Machine-learning estimates for materials that may not exist

According to ML-r²SCAN, a Nb2SiC(30-31) slab (space group P6_3/mmc) has a r2SCAN-calculated adsorption energy E_ads for CO of -2.0 eV.
At the ML model of the study of adsorption in HSE06+D4 (starting from r²SCAN's structures) level, the (10-10) surface of MgZn2 (space group P63/mmc) shows a HSE06-D4 adsorption energy of CO of -0.7 eV.
At the ML-RPBE level, a Ca6CO8(111) slab (space group Fm-3m) shows a RPBE-calculated hydrogen adsorption energy ΔE_H* of -0.9 eV.
According to ML-RPBE, the (10-2) surface of VPO5 (space group P21/m) has a RPBE-calculated carbon adsorption energy ΔE_C* of 4.0 eV.
According to ML-r²SCAN, an Y3Zn2Pd3(010) slab (space group Cmcm) has a r2SCAN-calculated fluorine adsorption energy ΔE_F of -2.9 eV.
According to an ML model of the study of adsorption in HSE06 (starting from r²SCAN's structures), the (110) surface of La2Pd5Zn4 (space group Fmmm) has an OH adsorption energy (HSE06) of -1.7 eV.
At the ML model of the study of adsorption in HSE06+D4 (starting from r²SCAN's structures) level, a Eu3Y3HfAl16Sn(001) slab (space group P4/n) shows a H adsorption energy (HSE06+D4) of -0.3 eV.
According to ML-RPBE, a Cu9Au5(710) slab (space group C2/m) has a RPBE-calculated nitrogen adsorption energy ΔE_N* of 1.4 eV.
According to an ML model of the study of adsorption in HSE06+D4 (starting from r²SCAN's structures), an Y2Ru5AlGe2(110) slab (space group P4/mbm) has an O adsorption energy (HSE06+D4) of -1.4 eV.
At the ML-RPBE level, a La3InB(100) slab (space group Pm-3m) shows a RPBE-calculated oxygen adsorption energy ΔE_O* of -2.6 eV.
According to ML-RPBE, a PdNi3(100) slab (space group Pmmn) has a RPBE adsorption energy of OH of 0.1 eV.
According to an ML model of the study of adsorption in HSE06+D4 (starting from r²SCAN's structures), a PtZn3(114) slab (space group I4/mmm) has a H adsorption energy (HSE06+D4) of -0.3 eV.
At the ML model of the study of adsorption in HSE06 (starting from r²SCAN's structures) level, a Ni3Be2(111) slab (space group P4/mmm) shows a CO adsorption energy (HSE06) of -2.1 eV.
According to ML-RPBE, a Ru4CuAu3(104) slab (space group P4/mmm) has a RPBE-calculated hydrogen adsorption energy ΔE_H* of -0.3 eV.
At the ML-RPBE level, a manganese(110) slab (space group I-43m) shows a RPBE-calculated carbon adsorption energy ΔE_C* of 1.2 eV.
According to ML-r²SCAN, a Ca4Ce2Hf6N9(010) slab (space group Pmmm) has a r2SCAN-calculated oxygen adsorption energy ΔE_O of -3.0 eV.
According to ML-r²SCAN, a SrW2O4(AsO4)2(010) slab (space group P2_1/c) has a r2SCAN-calculated adsorption energy E_ads for CO of -0.5 eV.
At the ML model of the study of adsorption in HSE06 (starting from r²SCAN's structures) level, a SmTiPt6(112) slab (space group P4/mmm) shows an Ead of H using HSE06 of -0.9 eV.
According to ML-r²SCAN, a MnPd4In(001) slab (space group C2/m) has a r2SCAN-calculated adsorption energy E_ads for COOH of -0.9 eV.
According to ML-r²SCAN, a ScPd5Ag2(301) slab (space group I4/mmm) has a r2SCAN-calculated hydrogen adsorption energy ΔE_H of -0.7 eV.
At the ML-RPBE level, the (111) surface of PuB6 (space group Pm-3m) shows a RPBE-calculated hydrogen adsorption energy ΔE_H* of -0.3 eV.
At the ML model of the study of adsorption in HSE06 (starting from r²SCAN's structures) level, a TiWTe(001) slab (space group P4/nmm) shows an Ead of H using HSE06 of 0.5 eV.
At the ML-RPBE level, the (112) surface of Y2Ni2SiC (space group Immm) shows a RPBE-calculated nitrogen adsorption energy ΔE_N* of -1.0 eV.
According to ML-RPBE, a Sr6RhBi2(20-21) slab (space group P-62m) has a RPBE-calculated nitrogen adsorption energy ΔE_N* of -0.6 eV.